Approximate values from a learned model for known or invented materials (not first-principles results)

Crystal & Method & Remark & low-frequency dielectric constant \\
\hline
AlCaHfNbO$_{x}$ glass (Al:Ca:Hf:Nb = 34:33:27:6) & ML-r2SCAN meta-GGA & a learned potential made the glass & 13.5 \\
amorphous Cr59Sr18Li15Al8 oxide & ML-r2SCAN meta-GGA & a learned potential made the glass & 10.8 \\
amorphous Sc61Co23Hf16 oxide & ML-r2SCAN meta-GGA & a learned potential made the glass & 19.5 \\
ZnAlBO$_{x}$ glass (Zn:Al:B = 55:23:22) & ML-r2SCAN meta-GGA & a learned potential made the glass & 9.4 \\
amorphous Ta73Al20Ba7 oxide & ML-r2SCAN meta-GGA & a learned potential made the glass & 15.3 \\
Si-Lu-B-Ge-O-N glass (cation ratio Si:Lu:B:Ge = 79:10:5:6, N/(N+O) = 0.2) & ML-r2SCAN meta-GGA & a learned potential made the glass & 5.78 \\
tin zinc germanium oxide glass (Zn/(Sn+Zn+Ge) = 0.12, Ge/(Sn+Zn+Ge) = 0.12) & ML-r2SCAN meta-GGA & a learned potential made the glass & 14.1 \\
AlInZnO$_{x}$ glass (Al:In:Zn = 56:37:7) & ML-r2SCAN meta-GGA & a learned potential made the glass & 11.5 \\
Si–Te–Se glass (9 at.% Si, 5 at.% Te and 86 at.% Se) & ML-r2SCAN meta-GGA & a learned potential made the glass & 8.4 \\
amorphous Ta73B27 oxide & ML-r2SCAN meta-GGA & a learned potential made the glass & 14.6 \\
Ge–Te–S glass (29 at.% Ge, 43 at.% Te and 28 at.% S) & ML-r2SCAN meta-GGA & a learned potential made the glass & 15.7 \\
silicon phosphorus boron oxide glass (P/(Si+P+B) = 0.09, B/(Si+P+B) = 0.06) & ML-r2SCAN meta-GGA & a learned potential made the glass & 3.83 \\
AlSiPBO$_{x}$ glass (Al:Si:P:B = 69:11:10:10) & ML-r2SCAN meta-GGA & a learned potential made the glass & 6.65 \\
amorphous Si57Te43 & ML-r2SCAN meta-GGA & a learned potential made the glass & 12.4 \\
P–Te–Se–S glass (16 at.% P, 42 at.% Te, 33 at.% Se and 9 at.% S) & ML-r2SCAN meta-GGA & a learned potential made the glass & 20.8 \\
Ge–Te–Se glass (21 at.% Ge, 25 at.% Te and 54 at.% Se) & ML-r2SCAN meta-GGA & a learned potential made the glass & 12.0 \\